Values estimated by a neural network for possibly hypothetical materials (not first-principles results):

When monoclinic BeCa2GeSiO7 (P21) is calculated with ML-DFT-HSE06, the estimated band gap is 6.17 eV.
We ran ML-DFT-HSE06 on orthorhombic Cd6ZnS7HBr (Pmn21) and found that its estimated band gap is 2.39 eV.
When rhombohedral CrCoLa2O6 (R-3) is calculated with ML-DFT-HSE06, the estimated band gap is 3.10 eV.
We ran ML-DFT-HSE06 on trigonal MgCsSbCl6 (P312) and found that its estimated band gap is 4.34 eV.
We ran ML-DFT-HSE06 on monoclinic Nb2SnO7 (Cc) and found that its estimated band gap is 3.95 eV.
When Zr4TaVAs8Pd8 (Pm) is calculated with ML-DFT-HSE06, the estimated band gap is 0.00 eV.
When Al2Fe2Hg3Se3O6 (Cm) is calculated with ML-DD-r2SCANH with spin-orbit coupling, the estimated band gap is 1.76 eV.
When monoclinic Nb4Sc3ZrLa4C9N3 (Pm) is calculated with ML-DFT-HSE06, the estimated band gap is 0.00 eV.
We ran ML-GW (G0W0@r2SCAN) on orthorhombic Ti2LiN3 (Pbcn) and found that its estimated band gap is 1.64 eV.
We ran ML-DFT-HSE06 on TiV18Fe2Cu3O48 (P4/mmm) and found that its estimated band gap is 0.10 eV.
When trigonal Bi2Ag2SrBa (P-3m1) is calculated with ML-DFT-HSE06, the estimated band gap is 0.06 eV.
When triclinic GdRbBr4 (P-1) is calculated with ML-DFT-HSE06, the estimated band gap is 4.85 eV.